* Fm-3m TaN(100)/Cmcm CaPtO₃(010): ML-r2SCAN+rVV10 with HSE06 band edges (remark: this method failed a lab check) φBn 1.0 eV